Machine-learning estimates, not calculations

3C-silicon carbide in F$\bar{4}$3m, No. 216, Ge–S complex ($\mathrm{Ge_{Si}}$–$\mathrm{S_{Si}}$) by estimated HSE06 hybrid DFT => complex binding energy for ($\mathrm{Ge_{Si}}$–$\mathrm{S_{Si}}$)$^{×}$ from $\mathrm{Ge_{Si}}^{×}$ + $\mathrm{S_{Si}}^{×}$ (> 0 is attractive) -0.04 eV